Predictions of a model fitted to DFT for real and hypothetical materials.

manganese palladium oxide Mn$_{4}$PdO$_{5}$ [No. 84] by ML-r²SCAN, quasi-harmonic to first order → mean linear thermal expansion coefficient at 300 K from r2SCAN 7.4 ppm/°C